V5Si3 on β-Ga2O3(100) was studied in ML-r2SCAN with HSE06 band edges (remark: this method failed a lab check), where its Schottky barrier Φ_n equals 0.3 eV.
the diamond (110)/RhBi interface was studied in ML-r2SCAN with HSE06 band edges (remark: this method failed a lab check), where its Schottky barrier Φ_n equals 4.1 eV.